Approximate values from a learned model for possibly hypothetical materials (not first-principles results).

1. Bi3Ga/amorphous Al2O3 interface: ML-r²SCAN (remark: a learned potential made the glass; this method failed a lab check) effective metal work function 4.3 eV
2. largely disordered CuHf/amorphous HfSiO4 interface, with 7 interfacial O atoms per nm²: ML-r²SCAN (remark: a learned potential made the glass; this method failed a lab check) effective metal work function 4.0 eV
3. crystalline MoScC2/amorphous HfO2 interface: ML-r²SCAN (remark: a learned potential made the glass; this method failed a lab check) effective metal work function 4.2 eV
4. largely disordered Os3Ca/amorphous HfO2 interface: ML-r²SCAN (remark: a learned potential made the glass; this method failed a lab check) effective metal work function 3.8 eV